1. film of LaAlO₃ (01-12) (R-3c) on MgSb₂O₆ (100) (P4₂/mnm): ML-r2SCAN+rVV10 with HSE06 band edges conduction offset (film less substrate) 3.07 eV
2. LaIrCu (space group Pmma, orthorhombic): ML-r2SCAN meta-GGA elastic constant (C44) 23.2 GPa
3. Al₀.₆₂₅Ga₀.₃₇₅As₀.₈₁₂₅P₀.₁₈₇₅/AlAs₀.₅P₀.₅, pseudomorphic on GaAs(001): ML-HSE06 + SOC predicted second layer's gap 1.91 eV
4. Sc8Te4Se3As (space group R-3m): ML-r2SCAN meta-GGA interband ε2 (1 eV) 13.9